Learned estimates of DFT results for known or invented materials:

ML-DFT (r2SCAN) gives MgBVO5 (P31) an elastic shear modulus of 52 GPa.

ML-DFT (r2SCAN) gives MgZr2Ti15Fe8B4N12 (P4/nmm) an elastic shear modulus of 155 GPa.

ML-DFT (r2SCAN) gives Ti2Mo2Si (F222) an elastic shear modulus of 82 GPa.

ML-r2SCAN+rVV10 gives ordered KCa0.5Ba0.5BrCl2 (P2_1/m) an elastic shear modulus of 9.4 GPa.